Estimates, from a fitted model

ML-estimated a-axis length [angstroms]
Pd2CaC3 [No. 191] 4.885
Pr3SiS2N3 [No. 148] 8.33
Sr1.7Ca0.3MnLaO5.5 [No. 123] 4.594
Al3Sc2Yb3O12 [No. 230] 11.18
In5Hg6Br7 [Pa-3] 9.71
CuFeMg2 [No. 123] 4.028
K3RuO8 [I-42m] 7.48
CeOs3.8Ru0.2P12 [No. 204] 8.23
Bi0.46Y0.54VO4 [No. 141] 7.26
Nd2Ni2I [No. 187] 4.215
V5C3 [No. 140] 5.687
DyNi3.76Co0.24Ge [No. 191] 5.743
EuCu0.98Ag0.02Bi [No. 194] 4.612
MoCrKClO5 [No. 129] 6.185
Sc3As2Se [P63/mmc] 3.948
Rb2TiAg2O4 [P42/mcm] 6.122
Lu6ClO12 [No. 148] 9.68
Mn2.42P0.5Si0.58Fe0.5 [No. 191] 6.102
GaFeHo3S7 [No. 173] 9.71
BiTeF [No. 186] 4.106
CuCrGeSe4 [I-4] 6.92
NiCoDyBaO5 [No. 99] 3.946
Ga3Al4YbO12 [No. 155] 7.58
Ti0.2V0.8C [Fm-3m] 4.640
TlBrO3 [No. 160] 6.297
Mg0.8Zn0.2Ni3C0.965 [No. 221] 4.208
Nd0.71Ho0.29 [No. 166] 3.963
V2SiC [P63/mmc] 2.947
ZnWC2 [P63/mmc] 3.101
CsSbHg [P63/mmc] 4.947
BaLa2PdO5 [P4/mbm] 6.75
CuTi1.31Sn0.69S4 [No. 227] 10.04